Zr$_{6}$BrN$_{2}$ [P2$_{1}$2$_{1}$2$_{1}$], neutral V$_{\mathrm{N}}$, N-rich limit; ML-r²SCAN; E$_{f}$: 3.8 eV
CrMnFeSb [F-43m], neutral Cr vacancy, Cr-rich; ML-r²SCAN; E$_{f}$: 0.1 eV
NSi3 [I4/mmm], neutral N vacancy, N-rich; ML-r²SCAN; E$_{f}$: 2.9 eV
MgSrTa2O7 [Immm], neutral Sr vacancy, Sr-rich; ML-r²SCAN; E$_{f}$: 10.0 eV